Pd4Mg3Zn in I4/mmm, No. 139 / ML-r²SCAN / unscreened Drude plasma frequency ħω_p: 7.0 eV
NbTc2Si in P4_2/n, No. 86 / ML-r²SCAN / unscreened Drude plasma frequency ħω_p: 3.8 eV
BFe2Ir5 in I4/mmm, No. 139 / ML-r²SCAN / unscreened Drude plasma frequency ħω_p: 3.7 eV
HfFeCoIn in F-43m / ML-r²SCAN / unscreened Drude plasma frequency ħω_p: 2.5 eV
Fe2MgGe in Fm-3m, No. 225 / ML-r²SCAN / unscreened Drude plasma frequency ħω_p: 3.7 eV
HoZn3 in P63/mmc / ML-r²SCAN / unscreened Drude plasma frequency ħω_p: 4.6 eV
Ca2YCu in P4mm, No. 99 / ML-r²SCAN / unscreened Drude plasma frequency ħω_p: 3.1 eV
WPt5 in Cmmm, No. 65 / ML-r²SCAN / unscreened Drude plasma frequency ħω_p: 4.4 eV